Estimates for ideal, clean interfaces

yttrium disilicide (103) [I4$_1$/amd]/scandium digermanide (001) [Cmcm] junction
functional: ML-estimated r2SCAN+rVV10
work of separation: 1.64 J/m²

osmium(0001) bonded to α-MoB-type tungsten monoboride (110)
functional: ML-estimated r2SCAN+rVV10
remark: this method has passed no lab check, and failed one on pairs that react
work of separation: 4.68 J/m²

NdCd(100) [Pm-3m]/Ga$_2$AsP(112) [P-4m2] [zincblende (110)] junction
functional: ML-estimated r2SCAN+rVV10
remark: this method failed a lab check: work of separation
work of separation: 2.22 J/m²

Sr$_3$GaN$_3$(10-11) [P6$_3$/m]/titanium dioxide (100) [P4$_2$/mnm] junction
functional: ML-estimated r2SCAN+rVV10
work of separation: 0.98 J/m²

PaAs$_2$(001) [P4/nmm]/Ni$_3$Sn$_4$(20-1) [C2/m] junction
functional: ML-estimated r2SCAN+rVV10
work of separation: 1.52 J/m²

silver zinc tin sulfide (001) [I-42m]/potassium auride oxide (100) [Pm-3m] junction
functional: ML-estimated r2SCAN+rVV10
work of separation: 0.88 J/m²

4H SiC(11-20) on R-3 ZnSnF6(01-12)
functional: ML-estimated r2SCAN+rVV10
work of separation: 2.56 J/m²

lanthanum zirconate (110) [Fd-3m]/ScNiBi(110) [F-43m] junction
functional: ML-estimated r2SCAN+rVV10
work of separation: 0.82 J/m²

F-43m ZnS(111)A on Fm-3m SrCl2(111)
functional: ML-estimated r2SCAN+rVV10
work of separation: 0.23 J/m²

P63/mmc Ho(0001) on P6/mmm SrAg5(11-21)
functional: ML-estimated r2SCAN+rVV10
work of separation: 2.35 J/m²

P-6m2 TaN(11-20) on Fm-3m Co2MnGa(110)
functional: ML-estimated r2SCAN+rVV10
work of separation: 3.75 J/m²

P21/m Ta2Se3(10-1) on Cmc21 Si2N2O(110)
functional: ML-estimated r2SCAN+rVV10
remark: this method failed a lab check: work of separation
work of separation: 0.56 J/m²

P6/mmm TaB2(10-12) on P-6m2 WC(10-10)
functional: ML-estimated r2SCAN+rVV10
work of separation: 3.91 J/m²

ZnPdF$_6$(0001) [R-3]/silica(10-10) [P3$_2$21] junction
functional: ML-estimated r2SCAN+rVV10
work of separation: 1.36 J/m²

Zr$_3$AlN(021) [Cmcm]/indium phosphide (110) [F-43m] junction
functional: ML-estimated r2SCAN+rVV10
remark: this method failed a lab check: work of separation
work of separation: 2.52 J/m²

pentavanadium trisilicide (100) [I4/mcm]/yttrium monosilicide (111) [Cmcm] junction
functional: ML-estimated r2SCAN+rVV10
work of separation: 3.09 J/m²

nickel germanide (001) [Pnma]/barium carbonate (101) [Pnma] junction
functional: ML-estimated r2SCAN+rVV10
remark: this method failed a lab check: work of separation
work of separation: 0.51 J/m²

Cu$_3$Al(021) [Pmmn]/TcP$_3$(100) [Pnma] junction
functional: ML-estimated r2SCAN+rVV10
remark: this method failed a lab check: work of separation
work of separation: 2.11 J/m²

potassium sulfide (111) [Fm-3m]/barium carbonate (001) [Pnma] junction
functional: ML-estimated r2SCAN+rVV10
work of separation: 0.56 J/m²

F-43m SiC(100) on F-43m HfPdSn(100)
functional: ML-estimated r2SCAN+rVV10
work of separation: 3.95 J/m²

Ti$_2$InN(0001) [P6$_3$/mmc]/Cu$_3$Sn(100) [Pmmn] junction
functional: ML-estimated r2SCAN+rVV10
work of separation: 3.68 J/m²

Fm-3m TiC(100) on Fm-3m Li3Sb(110)
functional: ML-estimated r2SCAN+rVV10
remark: this method failed a lab check: work of separation
work of separation: 1.03 J/m²

niobium(100) [Im-3m]/iron palladium (101) [P4/mmm] junction
functional: ML-estimated r2SCAN+rVV10
work of separation: 3.74 J/m²

zirconium silicon selenide (001) [P4/nmm]/silver bromide (100) [Fm-3m] junction
functional: ML-estimated r2SCAN+rVV10
remark: this method failed a lab check: work of separation
work of separation: 0.39 J/m²

Cr$_5$B$_3$(112) [I4/mcm]/scandium monosilicide (001) [Cmcm] junction
functional: ML-estimated r2SCAN+rVV10
work of separation: 3.5 J/m²

Fm-3m ThP(100) on P63/mmc Ru(0001)
functional: ML-estimated r2SCAN+rVV10
work of separation: 3.11 J/m²

niobium(110) bonded to aluminium diboride-type yttrium diboride (10−11)
functional: ML-estimated r2SCAN+rVV10
remark: this method has passed no lab check, and failed one on pairs that react
work of separation: 3.16 J/m²

Pm-3m MgAu(110) on I4122 CdAs2(100)
functional: ML-estimated r2SCAN+rVV10
remark: this method failed a lab check: work of separation
work of separation: 1.06 J/m²

Fm-3m NaCl(100) on R-3m NaLuS2(0001)
functional: ML-estimated r2SCAN+rVV10
work of separation: 0.4 J/m²

copper dialuminide (101) [I4/mcm]/lanthanum tristannide (100) [Pm-3m] junction
functional: ML-estimated r2SCAN+rVV10
work of separation: 1.7 J/m²

BaAgP(0001) [P6$_3$/mmc]/cadmium telluride (111)B [F-43m] junction
functional: ML-estimated r2SCAN+rVV10
work of separation: 1.09 J/m²

lanthanum yttrium oxide (001) [Pnma]/indium phosphide (100) [F-43m] junction
functional: ML-estimated r2SCAN+rVV10
work of separation: 1.1 J/m²